Learned estimates of DFT results for known or invented materials

Within ML-r2SCAN+rVV10, SrAlO(AsO4) (C2/c) is found to have an E<sub>form</sub> of -2.62 eV per atom.
Within ML-r2SCAN, BaTiAl (Imma) is found to have an E<sub>form</sub> of -0.02 eV per atom.